{"compound": "hexagonal Co3V2Ca", "space_group": "P6/mmm", "system": "(10-10) facet", "method": "ML-RPBE", "adsorption energy of COOH calculated with the RPBE functional [eV]": -2.01}
{"compound": "orthorhombic AsB4", "space_group": "Pnma", "system": "(210) facet", "method": "ML-RPBE", "Ead of N using RPBE [eV]": -0.06}
{"compound": "ZrTiO4", "space_group": "P2/c", "system": "(111) surface", "method": "an ML model of the study of adsorption in HSE06 (starting from r2SCAN's structures)", "OH adsorption energy (HSE06) [eV]": 1.64}
{"compound": "triclinic MoGaCrSc2O10", "space_group": "P-1", "system": "(001) facet", "method": "ML-RPBE", "Ead of H using RPBE [eV]": -1.27}
{"compound": "tetragonal scandium dioxide", "space_group": "P42/mnm", "system": "(001) facet", "method": "ML-BEEF-vdW, on RPBE's structures", "ΔE_ads of O* (DFT, BEEF-vdW) [eV]": 2.72}
{"compound": "tetragonal SnTl2Se", "space_group": "I-42d", "system": "(110) facet", "method": "an ML model of the study of adsorption in HSE06 (starting from r2SCAN+rVV10's structures)", "hydrogen adsorption energy calculated with the HSE06 hybrid functional [eV]": 0.59}
{"compound": "tetragonal Zn2Fe5V3", "space_group": "P4/nmm", "system": "(101) facet", "method": "ML-RPBE", "Ead of H using RPBE [eV]": -0.71}
{"compound": "cubic Au3CoSc", "space_group": "Pm-3m", "system": "(110) facet", "method": "ML-RPBE", "adsorption energy of OH calculated with the RPBE functional [eV]": -0.86}
{"compound": "orthorhombic Ga2ZnLiNaTe5", "space_group": "P212121", "system": "(001) facet", "method": "an ML model of the study of adsorption in HSE06 (starting from r2SCAN's structures)", "CO adsorption energy (HSE06) [eV]": -0.22}
{"compound": "orthorhombic Ni2Ga12Zn3Ca2N10", "space_group": "Cmcm", "system": "(130) facet", "method": "ML-DFT-r2SCAN", "E_ads(Cl) from r2SCAN [eV]": -1.92}
{"compound": "SrNiGe", "space_group": "Pnma", "system": "(210) surface", "method": "ML-RPBE", "Ead of O using RPBE [eV]": -0.85}
{"compound": "CaCu3In2", "space_group": "Cmmm", "system": "(010) surface", "method": "ML-RPBE", "Ead of N using RPBE [eV]": 0.32}